Machine-learning estimates, not calculations

ML-estimated HSE06 run on 4H-SiC, Sb on Si's site next to interstitial O (remark: shallow levels aren't counted) finished: transition level above valence band (+1/-1) = 1.99 eV